# Learned estimates of DFT results for real and hypothetical materials (not first-principles results)

With ML-GW (G0W0@r²SCAN), we obtain for BaZr(AsO4)2 [No. 147] a predicted band gap of 7.24 eV.
Calculations on LiSc7Ga(NH)(NH2)3F20 [No. 1] with ML-HSE yield a predicted band gap of 4.91 eV.
Calculations on HgxMg1−xSe (x = 0.125)/In0.875Ga0.125As0.6875P0.3125, strained to GaSb (001) with ML-HSE06 with spin–orbit coupling (remark: this method failed a lab check) yield a hole barrier from the first layer into the second of -1.25 eV.
Calculations on a tetragonal YSi2(103)/Ba2ZnN2(110) junction with ML-r²SCAN+rVV10 (remark: this method failed a lab check) yield a work of separation of 1.25 J/m².
With ML-r²SCAN+rVV10, we obtain for KSr7As3Te3 (0001) [No. 146] a surface energy of 0.57 J/m2.
With ML-r²SCAN, we obtain for intermetallic Li2BaBi2 [No. 129] a plasma frequency of 4.41 eV.
With ML-r²SCAN, we obtain for Br in Ru at 650 K a free energy of segregation to grain boundaries of -1.57 eV.
Calculations on RbPrSc2Ge2Te9 [No. 125] with ML-r²SCAN and r²SCAN+rVV10 yield a static dielectric constant of 15.1.